Estimated by a model fitted to DFT

| compound | space group | system | functional | remark | result |
|---|---|---|---|---|---|
| silicon | - | complex of a S_Si substitution and titanium on the silicon site | surrogate HSE06 | - | Fermi-level-dependent binding energy at the conduction band's bottom 0.96 eV |
| HfO2 | Pca21 | complex of the W_Hf substitutional defect and one Fe atom in an interstitial position at nearest-neighbour separation | estimated HSE06 | shallow levels aren't counted | ε(-6/-8) − E_V 6.05 eV |
| wurtzite GaN | - | first-neighbour pair formed by the B_Ga substitutional defect and one W atom in place of a host Ga atom | ML-HSE06 | - | association energy for B_Ga(0) + W_Ga(0) → B_Ga–W_Ga(0) 0.27 eV |
| SiC | F-43m | Sc in interstitial configuration in the +3 charge state, 3C | ML-estimated r2SCAN | - | migration energy 2.95 eV |
| diamond-cubic Ge | Fd-3m | Bi_Ge-N_i pair | ML-estimated HSE06 | - | binding energy of the +1 complex 0.35 eV |
| monoclinic ZrO2 | - | Mg on Zr's site next to W on Zr's site | ML-predicted HSE06 | - | binding energy for Mg_Zr(-2) + W_Zr(+1) → Mg_Zr–W_Zr(-1) 0.61 eV |
| alpha-Al2O3 | R-3c | sulfur at an oxygen site next to a zinc atom occupying an aluminum site | ML-HSE06 | - | complex binding energy for total charge -1 0.35 eV |
| cubic Y2O3 | Ia-3 | extra, interstitial cobalt atom paired with an O_i interstitial | ML-predicted HSE06 | shallow levels aren't counted | transition level above valence band (+3/+2) 0.91 eV |
| bixbyite indium oxide | Ia-3 | complex of a calcium dopant on an indium site and a vanadium interstitial | ML-predicted HSE | - | binding energy of the complex (isolated defects minus complex) for Ca_In^{1-} + vanadium_i^{3+} -> (Ca_In–vanadium_i)^{2+} 1.64 eV |
| alpha-quartz SiO2 | P3221 | Na_i defect adjacent to a single Na interstitial | surrogate HSE06 | - | binding energy evaluated at the conduction band's bottom 0.22 eV |
| beta-Si3N4 | P63/m | In on Si's site next to O on N's site | ML-predicted HSE06 | - | binding energy with pair and constituents neutral 5.13 eV |
| wurtzite AlN | - | B substituting for Al and the La_Al substitutional defect on neighbouring sites | surrogate HSE06 | - | binding energy associated with B_Al(+1) + La_Al(0) → B_Al–La_Al(+1) 0.98 eV |